{"compound": "amorphous Ba0.29Te0.38S0.33", "method": "ML-r2SCAN with HSE06's shift", "remark": "a learned potential made the glass; this method failed a lab check", "estimated optical band gap (Tauc) [eV]": 1.47}